Estimated by a model fitted to DFT

trigonal Ti6O(0001) covered by hexagonal YCu5(0001) by surrogate r2SCAN+rVV10 => work of separation 4.21 J/m2
Fm-3m NiSi2(111) on P63/mmc Os(0001) by surrogate r2SCAN+rVV10 => work of separation 3.95 J/m2
Fm-3m Au(100) on Pnma CsPbBr3(010) by surrogate r2SCAN+rVV10 (remark: this method failed a lab check: work of separation) => work of separation 0.68 J/m2
orthorhombic ZrGe2(010) covered by hexagonal TiSe(10-10) by surrogate r2SCAN+rVV10 => work of separation 1.53 J/m2
P63/mmc K3As(0001) on Ibam SiS2(100) by surrogate r2SCAN+rVV10 => work of separation 0.24 J/m2
orthorhombic SrSnO3(010) covered by cubic Co(100) by surrogate r2SCAN+rVV10 (remark: this method failed a lab check: work of separation) => work of separation 2.22 J/m2
P63/mmc Nb4AlC3(0001) on Fm-3m NaCl(110) by surrogate r2SCAN+rVV10 (remark: this method failed a lab check: work of separation) => work of separation 0.62 J/m2
orthorhombic PtGe(011) covered by orthorhombic ZrSi2(010) by surrogate r2SCAN+rVV10 => work of separation 2.78 J/m2
Cmcm YSi(010) on P63/mcm Y5Ge3(0001) by surrogate r2SCAN+rVV10 => work of separation 1.88 J/m2
cubic Ca2Ta2O7(100) covered by orthorhombic NiGe(001) by surrogate r2SCAN+rVV10 (remark: this method failed a lab check: work of separation) => work of separation 0.79 J/m2
Fm-3m Ir(110) on P63/mmc LiO(0001) by surrogate r2SCAN+rVV10 (remark: this method failed a lab check: work of separation) => work of separation 1.19 J/m2
Pnma ZrPtGe(001) on P4/mmm MnGa(001) by surrogate r2SCAN+rVV10 => work of separation 3.73 J/m2
Pnma Ni2Si(101) on Cmmm Ta5B6(010) by surrogate r2SCAN+rVV10 => work of separation 5.19 J/m2
P6/mmm YGa2(10-11) on Fm-3m ErSb(100) by surrogate r2SCAN+rVV10 => work of separation 1.31 J/m2
cubic LuMg(100) covered by cubic Mo(110) by surrogate r2SCAN+rVV10 => work of separation 3.4 J/m2
rhombohedral SrUO4(01-12) covered by W(111) (Im-3m) by surrogate r2SCAN+rVV10 (remark: this method failed a lab check: work of separation) => work of separation 2.44 J/m2
tetragonal LaOF(001) covered by orthorhombic PtSi(100) by surrogate r2SCAN+rVV10 (remark: this method failed a lab check: work of separation) => work of separation 1.01 J/m2
cubic BaZrO3(100) covered by tetragonal Mo2N(001) by surrogate r2SCAN+rVV10 (remark: this method failed a lab check: work of separation) => work of separation 2.84 J/m2
CuAu(101)/MoSi-ended Mo3Si(001) interface by surrogate r2SCAN+rVV10 (remark: this method has passed no lab check, and failed one on pairs that react) => work of separation 3.17 J/m2
orthorhombic BiTaO4(010) covered by cubic Pt(110) by surrogate r2SCAN+rVV10 (remark: this method failed a lab check: work of separation) => work of separation 1.19 J/m2
R-3m CuAlO2(01-12) on F-43m InP(100) by surrogate r2SCAN+rVV10 => work of separation 0.81 J/m2
P4/mbm Nb3B2(110) on P-62m Pt2Ge(10-10) by surrogate r2SCAN+rVV10 => work of separation 4.8 J/m2
Im-3m Nb(111) on F-43m InP(110) by surrogate r2SCAN+rVV10 (remark: this method failed a lab check: work of separation) => work of separation 3.18 J/m2
cubic Rb2PtCl6(100) covered by cubic LuN(100) by surrogate r2SCAN+rVV10 => work of separation 0.27 J/m2